Task: estimate the ML-r²SCAN+D3 result for amorphous As29Si71 (remark: a learned potential made the glass).
Answer: energy of formation per atom -0.3 eV/atom

Task: estimate the ML-DFT (r2SCAN) result for amorphous Sb55La37Sc8 oxide (remark: a learned potential made the glass).
Answer: energy of formation per atom -2.6 eV/atom